crystal, symmetry, system, theory, solution energy relative to the elemental solute [eV]
tetragonal Si, "I4_1/amd, No. 141", dilute limit of Mn doping, ML-r2SCAN, 0.35